## Ca3AlAs3(210) surface (space group Pnma, orthorhombic)
ML-DFT (r2SCAN) results
ionization energy: 3.9 eV